Approximate values from a learned model for possibly hypothetical materials (not calculations).

Task: estimate the ML-r²SCAN with HSE06's shift result for a-Li0.58Lu0.42O0.92 (remark: a learned potential made the glass; this method failed a lab check).
Answer: predicted band gap energy by the Tauc method 4.87 eV

Task: estimate the ML-r²SCAN with HSE06's shift result for a-Hf0.86Lu0.14Ox (remark: a learned potential made the glass; this method failed a lab check).
Answer: predicted band gap energy by the Tauc method 5.49 eV

Q: What does ML-r²SCAN with HSE06's shift give for a-S0.44Ge0.24As0.16Te0.16 (remark: a learned potential made the glass; this method failed a lab check)?
A: The predicted band gap energy by the Tauc method is 1.30 eV.

Task: estimate the ML-r²SCAN with HSE06's shift result for a-Al0.43Si0.37Y0.2O1.69 (remark: a learned potential made the glass; this method failed a lab check).
Answer: predicted band gap energy by the Tauc method 6.33 eV

Q: What does ML-r²SCAN with HSE06's shift give for a-Te0.47S0.27Si0.26 (remark: a learned potential made the glass; this method failed a lab check)?
A: The predicted band gap energy by the Tauc method is 1.11 eV.

Task: estimate the ML-r²SCAN with HSE06's shift result for a-B0.68La0.32Ox (remark: a learned potential made the glass; this method failed a lab check).
Answer: predicted band gap energy by the Tauc method 6.53 eV

Q: What does ML-r²SCAN with HSE06's shift give for a-Zr0.51Lu0.49O1.75 (remark: a learned potential made the glass; this method failed a lab check)?
A: The predicted band gap energy by the Tauc method is 5.21 eV.

Task: estimate the ML-r²SCAN with HSE06's shift result for a-Te0.58Ni0.17Ge0.15B0.1 (remark: a learned potential made the glass; this method failed a lab check).
Answer: predicted band gap energy by the Tauc method 0.86 eV

Task: estimate the ML-r²SCAN with HSE06's shift result for amorphous Ge4Se69Te27 (remark: a learned potential made the glass; this method failed a lab check).
Answer: predicted band gap energy by the Tauc method 0.97 eV

Task: estimate the ML-r²SCAN with HSE06's shift result for amorphous Hf50Si27Ba17Zr6 oxynitride with 35% N (remark: a learned potential made the glass; this method failed a lab check).
Answer: predicted band gap energy by the Tauc method 3.77 eV

Task: estimate the ML-r²SCAN with HSE06's shift result for a-Ta0.57Nb0.22Ga0.12Ti0.09O2.33 (remark: a learned potential made the glass; this method failed a lab check).
Answer: predicted band gap energy by the Tauc method 4.39 eV

Q: What does ML-r²SCAN with HSE06's shift give for a-Al0.78Hf0.22Ox (remark: a learned potential made the glass; this method failed a lab check)?
A: The predicted band gap energy by the Tauc method is 5.92 eV.

Task: estimate the ML-r²SCAN with HSE06's shift result for a-Hf0.8Ta0.12Si0.08Ox (remark: a learned potential made the glass; this method failed a lab check).
Answer: predicted band gap energy by the Tauc method 5.14 eV

Q: What does ML-r²SCAN with HSE06's shift give for a-Te0.86Sb0.11In0.03 (remark: a learned potential made the glass; this method failed a lab check)?
A: The predicted band gap energy by the Tauc method is 0.49 eV.

Q: What does ML-r²SCAN with HSE06's shift give for amorphous Ti67La19Hf14 oxide (remark: a learned potential made the glass; this method failed a lab check)?
A: The predicted band gap energy by the Tauc method is 4.22 eV.

Q: What does ML-r²SCAN with HSE06's shift give for amorphous silicon zirconium oxynitride (Si0.83Zr0.17O1.217N0.522) (remark: a learned potential made the glass; this method failed a lab check)?
A: The predicted band gap energy by the Tauc method is 4.14 eV.

Q: What does ML-r²SCAN with HSE06's shift give for a-Al0.75Hf0.19Ge0.06O1.63 (remark: a learned potential made the glass; this method failed a lab check)?
A: The predicted band gap energy by the Tauc method is 5.61 eV.

Task: estimate the ML-r²SCAN with HSE06's shift result for a-HfSiTiOx (Hf:Si:Ti = 78:17:5) (remark: a learned potential made the glass; this method failed a lab check).
Answer: predicted band gap energy by the Tauc method 4.64 eV

Task: estimate the ML-r²SCAN with HSE06's shift result for amorphous silicon lanthanum oxynitride (Si0.58La0.42O0.383N0.938) (remark: a learned potential made the glass; this method failed a lab check).
Answer: predicted band gap energy by the Tauc method 3.70 eV

Task: estimate the ML-r²SCAN with HSE06's shift result for amorphous aluminum tantalum barium oxynitride (Al0.78Ta0.15Ba0.07O1.319N0.197) (remark: a learned potential made the glass; this method failed a lab check).
Answer: predicted band gap energy by the Tauc method 4.56 eV

Task: estimate the ML-r²SCAN with HSE06's shift result for amorphous Sn67W15Si10Li8 oxide (remark: a learned potential made the glass; this method failed a lab check).
Answer: predicted band gap energy by the Tauc method 3.38 eV

Task: estimate the ML-r²SCAN with HSE06's shift result for amorphous tin indium oxide (In/(Sn+In) = 0.38) (remark: a learned potential made the glass; this method failed a lab check).
Answer: predicted band gap energy by the Tauc method 2.10 eV

Task: estimate the ML-r²SCAN with HSE06's shift result for amorphous S43P24B19Zn14 oxide (remark: a learned potential made the glass; this method failed a lab check).
Answer: predicted band gap energy by the Tauc method 6.56 eV

Q: What does ML-r²SCAN with HSE06's shift give for a-Al0.51La0.38Nb0.11O1.61 (remark: a learned potential made the glass; this method failed a lab check)?
A: The predicted band gap energy by the Tauc method is 4.86 eV.

Q: What does ML-r²SCAN with HSE06's shift give for a-Ta0.53Zr0.47O2.27 (remark: a learned potential made the glass; this method failed a lab check)?
A: The predicted band gap energy by the Tauc method is 4.78 eV.

Q: What does ML-r²SCAN with HSE06's shift give for amorphous Ge59Te30S11 (remark: a learned potential made the glass; this method failed a lab check)?
A: The predicted band gap energy by the Tauc method is 0.35 eV.

Task: estimate the ML-r²SCAN with HSE06's shift result for amorphous As27Te20S27Se26 (remark: a learned potential made the glass; this method failed a lab check).
Answer: predicted band gap energy by the Tauc method 1.21 eV

Q: What does ML-r²SCAN with HSE06's shift give for a-Al0.56Ti0.27Si0.09Ta0.08O1.76 (remark: a learned potential made the glass; this method failed a lab check)?
A: The predicted band gap energy by the Tauc method is 4.38 eV.

Q: What does ML-r²SCAN with HSE06's shift give for a-Al0.54Ge0.27B0.11Ti0.08O1.68 (remark: a learned potential made the glass; this method failed a lab check)?
A: The predicted band gap energy by the Tauc method is 4.59 eV.

Q: What does ML-r²SCAN with HSE06's shift give for amorphous Sb63Si15Te15Se7 (remark: a learned potential made the glass; this method failed a lab check)?
A: The predicted band gap energy by the Tauc method is 0.30 eV.

Task: estimate the ML-r²SCAN with HSE06's shift result for amorphous As28Sn23Hf13Se36 (remark: a learned potential made the glass; this method failed a lab check).
Answer: predicted band gap energy by the Tauc method 0.98 eV

Task: estimate the ML-r²SCAN with HSE06's shift result for amorphous silicon calcium oxynitride (Si0.83Ca0.17O0.468N0.908) (remark: a learned potential made the glass; this method failed a lab check).
Answer: predicted band gap energy by the Tauc method 4.87 eV